# Approximate values from a learned model for real and hypothetical materials (not simulated directly)

ML-r²SCAN+U run on Li3Ti6Zn3Ni4O21 (No. 14) finished: mean linear thermal expansion at 300 K = 9 ppm/K